ML estimates for materials that may not exist (not simulated directly)

crystal	space group	functional	result
LaY3LuSb4	P-3m1	ML-r2SCAN+rVV10	bare Drude plasma energy 3.22 eV
Ta2FeIr9	P4/mmm	ML-DFT (r2SCAN)	lowest free-carrier plasma energy 3.72 eV